crystal, symmetry, system, functional, remark, result
Ba2TaN3, C2/c, at 300 K, ML-r²SCAN, -, lattice thermal conductivity without isotope scattering 1.80 W/mK
amorphous La0.8Ta0.2O1.7 on InAs, -, -, ML-r²SCAN with hybrid band edges, a learned potential made the glass; this method failed a lab check, electron barrier height 3.43 eV
AsN6SbTh6, F-43m, -, ML-r²SCAN, -, εs 29.9
monoclinic As2Zn, -, "O_As, at the allowed chemical potentials that minimize its formation energy", ML-r²SCAN with HSE06 band edges, further charges may be stable, formation energy (EF = Eg/2) 2.00 eV
CsLa10Y6Ge13, P6/mmm, (11-22) surface, ML-GGA-PBEsol, -, surface energy 0.96 J/m²
interface between WB2 and α-Ga2O3 (0001), -, -, ML-r²SCAN with HSE06 band edges, this method failed a lab check, n-type SBH 0.47 eV
Zn4Zr5, P63/mcm, -, ML-r²SCAN, -, G 44.5 GPa
HfIrTi, Cmcm, (110)-oriented surface, ML-r²SCAN, -, work function φ 3.67 eV
Rb2Li2HfSe4, C222, -, ML-r²SCAN+rVV10, -, bulk modulus 22.8 GPa
Eu3GeB5WO17, C2/m, "O vacancy, in the growth that favours it most", ML-r²SCAN with HSE06 band edges, further charges may be stable, formation energy (EF = Eg/2) 0.29 eV
monolayer MoSSe (Se side down)/Ir (110) interface, -, -, ML-r²SCAN+rVV10 with HSE06 band edges, this method failed a lab check, n-type SBH 0.99 eV
F48In7LiNb8, R-3, -, ML-r²SCAN, -, effective mass of a hole (m*h) 6.5 mₑ
BiCd4O10Sc3, R-3, -, ML-HSE06, -, ε_inf 4.60
Co4Zr5, P41212, (102)-oriented surface, ML-r²SCAN, -, work function φ 3.72 eV
AgCuO4P, C2/m, at 300 kelvin, ML-r²SCAN+rVV10, -, lattice thermal conductivity without isotope scattering 1.78 W/mK
crystalline TaY electrode on amorphous HfO2, -, -, ML-r²SCAN, a learned potential made the glass, unrelaxed W_sep 3.88 J/m²
Mg3N4W, I-42m, at 300 kelvin, ML-r²SCAN, -, lattice thermal conductivity without isotope scattering 51 W/mK
N2Ti3, R-3c, (11-20)-oriented surface, ML-r²SCAN+rVV10, -, work function φ 3.42 eV
FeLi16O48Tc8W7, R3, -, ML-r²SCAN+U, -, G 88 GPa
O12Sc2TiU3, Iba2, -, ML-r²SCAN, -, G 77 GPa
"P-4m2 Ga2AsP(100) [zincblende (110)] on Pmc21 InGaN2(100) [wurtzite (11-20)], fit 2", -, -, ML-r²SCAN+rVV10 with HSE06 band edges, -, valence-band offset (Ga2AsP minus InGaN2) 0.89 eV
R-3m Ba2NF(0001) on Fm-3m SrF2(111), -, -, ML-r²SCAN+rVV10 with HSE06 band edges, -, valence-band offset (Ba2NF minus SrF2) 6.26 eV
Fr2H12N6Sn, P-3, -, ML-r²SCAN, -, electron effective mass 0.39 mₑ
Li2NbO3, R-3c, -, ML-r²SCAN+rVV10, -, G 91 GPa
interface between Sr (111) and Co-terminated CoSi (111), -, -, ML-r²SCAN+rVV10, this method failed a lab check, W_sep 2.35 J/m²
Ruddlesden-Popper CdCl4Rb2, -, "(101)-oriented surface, from the bulk band edges", ML-HSE06, -, valence band maximum below the vacuum level 7.11 eV
KNbxSb1−xO3 (x = 0.5)/CaSnO3 interface (substrate: YInO3(001)), -, -, an ML model of a dielectric-dependent hybrid + spin-orbit coupling, this method failed a lab check, valence-band offset (KNb0.5Sb0.5O3 minus CaSnO3) 0.34 eV
CsO8Sb3, C2/c, -, ML-HSE06, -, ε_inf 3.22
Bi2ClInO2S2, I4mm, -, ML-r²SCAN+rVV10, -, electron effective mass 0.247 mₑ
amorphous Y0.9Sc0.1O1.5/Si heterojunction, -, -, ML-r²SCAN with hybrid band edges, a learned potential made the glass; this method failed a lab check, electron barrier height 1.64 eV
Ga2MgN4Si, I-42m, Al_Si, ML-r²SCAN with HSE06 band edges, further charges may be stable, acceptor level (0/-) above Ev 0.86 eV
C3Mg3Yb, Cmcm, -, ML-GGA-PBEsol, -, ρ(300 K) 37.3 μΩ-cm